{"compound": "Cmcm CaAg(111) deposited on Fd-3m Gd2Ti2O7(110)", "method": "ML-r2SCAN+rVV10 with HSE06 band edges", "remark": "this method failed a lab check; 4f levels left out", "Schottky barrier to the conduction band [eV]": 0.52}
{"compound": "Fm-3m Cu(100) deposited on Cmc21 ZrGeTe4(010)", "method": "ML-r2SCAN+rVV10 with HSE06 band edges", "remark": "this method failed a lab check", "Schottky barrier to the conduction band [eV]": 0.34}
{"compound": "Fm-3m Au(110) on P63/mmc Al5C3N(0001)", "method": "ML-r2SCAN+rVV10 with HSE06 band edges", "remark": "this method failed a lab check", "Schottky barrier to the conduction band [eV]": 1.09}
{"compound": "P6/mmm YGa2(0001) deposited on R-3m CuGaO2(01-12)", "method": "ML-r2SCAN+rVV10 with HSE06 band edges", "remark": "this method failed a lab check", "Schottky barrier to the conduction band [eV]": 0.50}